# Learned estimates of DFT results for known or invented materials (not first-principles results)

With ML-HSE06 + spin-orbit coupling, we obtain for the junction between AlGaN (Al fraction 0.5625) and Mg0.1875Cd0.25Zn0.5625O, coherently strained to (10−10)-oriented ZnO (remark: this method failed a lab check) a valence-band edge of Al0.5625Ga0.4375N above that of Mg0.1875Cd0.25Zn0.5625O of -0.2 eV.

Calculations on the junction between SiGe (Ge fraction 0.28125) and SiGe (Ge fraction 0.71875), coherently strained to (001)-oriented Si with ML-HSE06 + spin-orbit coupling (remark: this method failed a lab check) yield a valence-band edge of Si0.71875Ge0.28125 above that of Si0.28125Ge0.71875 of -0.5 eV.